Surrogate-model predictions

Task: estimate the estimated HSE06 result for the K_Hf-N_i complex in monoclinic HfO2 (remark: shallow levels aren't counted).
Answer: thermodynamic charge transition level (0/-1) from the valence band 1.87 eV